These calculated values have been blurred a little, so none is exact.

Modelling a La dopant on a Hf site complexed with a N dopant on an O site in HfZrO4 (HZO) (#7, ordered alloy phase) with approximate DFT (r2SCAN), one finds that the metastable transition level above valence band (+1/0) is about 0.90 eV.
Question: For a substitutional As atom complexed with a substitutional Sb atom in diamond-cubic germanium (#227), what is the metastable transition level below conduction band (+2/+1) in approximate hybrid DFT (HSE06)? Answer: about 0.09 eV.
For reference, the approximate PBE0 binding energy (positive if they attract) (Al_Si(-1) + O_i(-2) → Al_Si–O_i(-3)) for an Al dopant on a Si site complexed with an O interstitial in β-silicon nitride (remark: the host may rearrange around Al_Si–O_i(-3); the host may rearrange around O_i(-2)) is about -0.7 eV.
Q: What is the approximate hybrid DFT (HSE06) binding energy (positive if they attract) (between neutral defects) for Ge on Zr's site next to Ti on Zr's site in monoclinic ZrO2 (P21/c)? A: 0.12 eV.
Method: approximate DFT (r2SCAN); property: segregation energy (from the interior of Si); structure: Sn replacing Ge or Si at the interface between Si0.5Ge0.5 and the Si(110) substrate (2D concentration of 0.6×10¹⁴ atoms per cm²) (remark: the alloy is an ordered stand-in); value: 0.0 eV.
[approximate DFT (r2SCAN)] The segregation energy (from the interior of In0.5Al0.5As) for sulfur substituted for arsenic or phosphorus at the interface between In0.5Al0.5As and the InP(001) substrate (2D concentration of 0.72×10¹⁴ atoms per cm²) is about -0.1 eV.
The migration barrier (along [0 0 1]) obtained with approximate hybrid DFT (HSE06) for In migration by the interstitial mechanism in HfO2 (Pca21, polar orthorhombic, charge +1) is 1.37 eV.
For a system consisting of Ti migration by the interstitial mechanism in YOF (R-3m, rhombohedral, charge +4) (remark: r2SCAN's barrier changed by +0.55 eV from the smaller supercell to the larger, so it may not be converged in the cell's size; In r2SCAN a form with the displaced host atom further from the guest, or the host further rearranged, lies up to 0.8 eV below the lowest compact form; In r2SCAN the search met a form with two or more host atoms on other elements' sites, 3.5 eV under the path's top; The r2SCAN search in 96 sites also met a path whose top is at only about 2.0 eV), the approximate DFT (r2SCAN) migration barrier (within the (0 0 1) plane) is 2.75 eV.
What does approximate HSE06 + SOC give for the segregation energy from the bulk of B for Ge in plane 1 (site 4, with 5 Ti, 1 Ge and 1 Si as neighbours) at a contact of amorphous Ti0.62(Si,Ge)0.38 on Si0.5Ge0.5, sample 4? about -0.94 eV.
